- HgIn4Mg4F14 (space group P4_2/mnm): ML-DFT-r2SCAN predicted band gap 2.13 eV
- CaIn2O4 (space group Fd-3m), interstitial H, in the growth that favours it most: ML-r²SCAN with HSE06 band edges (remark: further charges may be stable) midgap formation energy 0.26 eV